Estimates, from a fitted model

# ML-estimated band-gap energy [eV]; ML-estimated thermal conductivity k [W/(m K)]; ML-estimated α_L [10⁻⁶/K]
K$_{0.25}$Rb$_{0.75}$H is 4.60 2.0 30.2
HgAs$_{0.01}$S$_{0.99}$ is 1.91 0.9 20.4
La0.9Ce0.1P3O9 is 7.69 3.2 9.0
Si$_{3}$P$_{2}$I$_{14}$Br$_{12}$ is 2.11 0.55 33.3
Ba$_{2}$Cd$_{0.05}$Mg$_{0.95}$B$_{6}$O$_{12}$ is 6.66 3.0 14.6
Sm$_{2}$S$_{2.7}$Se$_{0.3}$ is 2.54 1.4 12.0
Zr0.41Ti0.59Se2 is 0.25 2.9 15.4
B$_{4}$O$_{9}$Rb$_{2}$Si is 6.90 2.2 16.9
Lu(InSe$_{2}$)$_{3}$ is 1.35 0.8 12.0
LiNdO$_{2}$ is 5.08 2.5 14.9
CsAsS$_{1.98}$Se$_{0.02}$ is 2.44 0.80 31.2
Ba$_{0.75}$Gd$_{0.25}$B$_{6}$ is 1.44 14 5.6
Sn$_{0.1}$Si$_{0.9}$S$_{2}$ is 3.23 3.4 11.0
As$_{3.4}$Bi$_{0.6}$Se$_{3}$ is 0.87 0.76 16.9
FeLaNO13V3 is 2.07 2.1 6.9
As2TlBiS6 is 1.56 0.60 17.1
Na$_{0.5}$Li$_{1.5}$In$_{2}$SiS$_{6}$ is 3.54 1.6 11.4
Cd$_{0.2}$Mn$_{0.8}$Te is 1.84 2.0 5.4
O$_{6}$RbTaY$_{2}$ is 4.71 2.2 8.5
LiGa0.4In0.6S2 is 3.58 4.5 9.6
LiNdS$_{2}$ is 2.97 2.0 17.8
O$_{0.85}$S$_{0.15}$Ge is 2.20 2.2 13.0
Bi$_{1.7}$Ga$_{0.3}$Te$_{3}$ is 0.22 0.9 15.9
Gd3WSe6Cl3 is 1.58 0.9 14.5